1. Ni3Mo2O8(RuO3) (space group C2/m): ML-r2SCAN+U, with HSE06's ε∞ total (electronic + ionic) dielectric constant 9
2. amorphous W75Si18Ti7: ML-r²SCAN (remark: a learned potential made the glass) energy of formation ΔEf 0.2 eV per atom
3. non-crystalline Na-Si-O-N (cation ratio Na:Si = 52:48, N/(N+O) = 0.1): ML-r2SCAN+rVV10 (remark: a learned potential made the glass) energy of formation ΔEf -2.5 eV per atom
4. InGa2Se3S (space group Cc), vacant Ga site: ML-DD-RSH-CAM (remark: further charges may be stable) trap level Et − Ev (+/0) 0.9 eV
5. BaZnF4 (space group I4/mcm): ML-HSE ε∞ 2.1
6. Hg2Cr3IrSe8 (space group P4_332): ML-HSE predicted bandgap energy 0.8 eV
7. non-crystalline W–Ge–As (17 at.% W, 41 at.% Ge and 42 at.% As): ML-r2SCAN+rVV10 (remark: a learned potential made the glass) energy of formation ΔEf 0.1 eV per atom
8. YLu4Ti2Ga2Pd3 (space group C2): ML-r²SCAN ρ(300 K) 111 micro-ohm cm
9. non-crystalline Zr-La-O-N (cation ratio Zr:La = 56:44, N/(N+O) = 0.2): ML-r2SCAN+rVV10 (remark: a learned potential made the glass) mass density 5.8 g/cm³
10. junction between In0.5Ga0.5As0.0625Sb0.9375 and In0.375Al0.625As0.875Sb0.125, (001) orientation, at the in-plane lattice constant of InAs0.5625Sb0.4375: ML-HSE06 + SOC (remark: this method failed a lab check) conduction band offset (In0.375Al0.625As0.875Sb0.125 relative to In0.5Ga0.5As0.0625Sb0.9375) 0.0 eV
11. Li4GeS4 (space group Pnma), at 300 K: ML-r²SCAN phonon thermal conductivity of the isotopically pure crystal 2.3 W/mK
12. Sr2ZnO2Cl2 (space group C2/m): ML-HSEsol total (electronic + ionic) dielectric constant 10
13. P4/nmm BaHfN2(001)/P-3m1 SrMg2Sb2(0001) junction: ML-r2SCAN+rVV10 (remark: this method failed a lab check) separation work 1.0 J m-2
14. junction between In0.25Ga0.75As0.0625Sb0.9375 and GaSb, (110) orientation, at the in-plane lattice constant of InAs: ML-HSE06 + SOC (remark: this method failed a lab check) conduction band offset (GaSb relative to In0.25Ga0.75As0.0625Sb0.9375) 0.2 eV
15. Ti2Ga/β-Ga2O3(001): ML-r2SCAN with HSE06 band edges (remark: this method failed a lab check) Ec − EF at the interface 0.0 eV
16. Fm-3m CeO2(110) covered by Ibam Ba2ZnAs2(010): ML-r2SCAN+rVV10 with HSE06 band edges valence band offset (Ba2ZnAs2 relative to CeO2) 2.6 eV